Estimated by a model fitted to DFT

compound & functional & remark & result \\
\hline
Ir(111) on a N-ended TaN(10$\bar{1}$2) (tungsten carbide type) substrate & surrogate r2SCAN+rVV10 & this method has passed no lab check, and failed one on pairs that react & interfacial cleavage energy 2.84 J/m2 \\
film of fcc Au(110) on cubic ScAl$_{3}$(110) & surrogate r2SCAN+rVV10 & - & work of separation (WoS) 3.88 J/m2 \\
film of tetragonal NbP(001) on tetragonal Zr$_{9}$S$_{2}$(001) & surrogate r2SCAN+rVV10 & - & work of separation (WoS) 4.16 J/m2 \\
film of AuCu3-type TmIn$_{3}$(110) on perovskite CaSnO$_{3}$(001) & surrogate r2SCAN+rVV10 & this method failed a lab check: work of separation & work of separation (WoS) 2.04 J/m2 \\
Fd-3m PrMg2(110) on P3121 Te(10-10) & surrogate r2SCAN+rVV10 & this method failed a lab check: work of separation & work of separation (WoS) 2.52 J/m2 \\
film of cubic Ir(110) on hexagonal Ti(0001) & surrogate r2SCAN+rVV10 & - & work of separation (WoS) 6.8 J/m2 \\
film of anti-bixbyite Mg$_{3}$P$_{2}$(110) on monoclinic BaBiO$_{3}$(010) & surrogate r2SCAN+rVV10 & - & work of separation (WoS) 1.9 J/m2 \\
film of β-ZrMo$_{2}$O$_{8}$(20$\bar{1}$) on tetragonal MgF$_{2}$(110) & surrogate r2SCAN+rVV10 & - & work of separation (WoS) 1.12 J/m2 \\
film of tetragonal Ca$_{4}$Sb$_{2}$O(001) on tetragonal CdZnTe$_{2}$(100) [zincblende (110)] & surrogate r2SCAN+rVV10 & - & work of separation (WoS) 0.4 J/m2 \\
film of tetragonal CuInSe$_{2}$(101) on 4H-CdBr$_{2}$(0001) & surrogate r2SCAN+rVV10 & - & work of separation (WoS) 0.15 J/m2 \\
Cd(0001) on a scheelite-type CaWO$_{4}$(001) substrate & surrogate r2SCAN+rVV10 & this method failed a lab check: a work of adhesion's change between two substrates & interfacial cleavage energy 0.36 J/m2 \\
film of bcc Na(111) on monoclinic CuAl(10$\bar{1}$) & surrogate r2SCAN+rVV10 & - & work of separation (WoS) 1.32 J/m2 \\